Task: estimate the ML-r²SCAN+rVV10 result for Fe(110) on WO3(−101) (monoclinic tungsten trioxide structure) (remark: this method failed a lab check).
Answer: interfacial cleavage energy 1.4 J m⁻²

Task: estimate the ML-r²SCAN+U result for HfVF6 (C2/m).
Answer: me* 1.8 mₑ

Task: estimate the ML-r2SCAN meta-GGA result for Ce3CoInS7 (P63).
Answer: effective mass (holes) 20 mₑ

Task: estimate the ML-r2SCAN meta-GGA result for Ba2LaAl2Ge2 (Immm).
Answer: bulk modulus 40 GPa

Task: estimate the ML-r2SCAN meta-GGA result for the Mg–Ba antisite pair in Ba5SrMg2Si4O16 (C2) (charge: 0).
Answer: energy required to interchange two atoms on nearby lattice sites 2.8 eV

Task: estimate the ML-r2SCAN meta-GGA result for Rb2Al2Te3O (C2).
Answer: κL (avg., isotopically pure, 300 K, r2SCAN-BTE) 0.7 W/(m·K)

Q: What does ML-HSE06 hybrid DFT give for Zr3Sn3Se4O8 (C2/m)?
A: The estimated VBM–CBM gap is 1.4 eV.

Task: estimate the ML-HSE06 with spin–orbit coupling result for In0.25Ga0.75As/In0.0625Al0.9375As0.1875P0.8125 on In0.4375Al0.5625As(001) (remark: this method failed a lab check).
Answer: valence-band edge of In0.25Ga0.75As above that of In0.0625Al0.9375As0.1875P0.8125 0.6 eV